* Ge/AlP interface (substrate: GaAs(110)): ML-HSE06 with spin–orbit coupling estimated Eg(AlP) 2.02 eV
* NpGeO (space group P4/nmm, no. 129): ML-r2SCAN elastic constant C11 183 GPa